Rough figures, taken from calculations and perturbed at random.

Question: For the ZnₓMg₁₋ₓS (x = 0.0625)/Zn₀.₈₇₅Mg₀.₁₂₅S₀.₅Te₀.₅ heterojunction, strained to GaAs (110), what is the Ev(Zn₀.₀₆₂₅Mg₀.₉₃₇₅S) - Ev(Zn₀.₈₇₅Mg₀.₁₂₅S₀.₅Te₀.₅) in approximate HSE06 + SOC? Answer: -1.9 eV.
At the approximate r2SCAN level, the segregation free energy at grain boundaries (ΔF_seg) for the Te impurity in Au at T = 700 K is -0.48 eV.
The approximate r2SCAN (VASP, relaxed, k points: 4, spin orbit: False) functional places the electron SBH shift for the antimony interstitial at site 1 (4 Ti and 5 Si neighbours) in an amorphous Ti₀.₅₀Si₀.₅₀ contact layer on silicon (sample 23) at about -0.08 eV.
We report the approximate r2SCAN+rVV10 with HSE06 band edges Ec(SnS) - Ec(GaSe) for SnS on GaSe as about 0.08 eV.
We consider largely disordered AgBa/amorphous zirconia (remark: a learned potential made the glass), for which the approximate r2SCAN unrelaxed work of separation is about 2.62 J/m^2.
What does approximate HSE06 give for the (-1/0) thermodynamic transition level below the conduction band edge of a Cl-on-O substitution next to H in an interstitial position in monoclinic ZrO₂ (P2₁/c)? about 0.24 eV.
With approximate HSE06 + SOC, the Ec(GaAs₀.₅Sb₀.₅) - Ec(AlAs) for the aluminum arsenide/GaAs₁₋ₓSbₓ (x = 0.5) heterojunction, strained to In₀.₁₈₇₅Al₀.₈₁₂₅As (001) is 0.24 eV.
The unrelaxed work of separation W_sep for the 1L arsenene/titanium disulfide interface, according to approximate r2SCAN+rVV10, is 0.6 J/m^2.
Going by approximate HSE06 + SOC, the Ec(Ge) - Ec(GaAs₀.₈₁₂₅Sb₀.₁₈₇₅) for the GaAs₁₋ₓSbₓ (x = 0.1875)/germanium heterojunction, strained to Ge (110) (remark: this method failed a lab check: barrier for electrons) should be -0.26 eV.
Going by approximate r2SCAN, the dopant energy at the interface relative to that in bulk InP for interfacial C occupying As or P lattice sites in the In₀.₅Ga₀.₅As/InP(001) heterostructure (incorporated dose: 0.72x10^14 at/cm2) should be -0.3 eV.
The pairing energy ((F_O-Sn_Si)⁻¹ from F_O⁻¹ + Sn_Si⁰, energy released on pairing) that approximate r2SCAN assigns to a F-on-O substitution next to a Sn-on-Si substitution in quartz (SiO₂) (P3₂21) (remark: the host may rearrange around F_O–Sn_Si(-1)) is about 2.66 eV.
This section concerns the fluorine interstitial defect at the interface formed by Si₀.₇₅Ge₀.₂₅ on the (110) face of silicon (incorporated dose: 1.19x10^14 at/cm2) (remark: the alloy is an ordered stand-in), whose dopant energy at the interface relative to that in bulk Si₀.₇₅Ge₀.₂₅ in approximate r2SCAN is 0.05 eV.
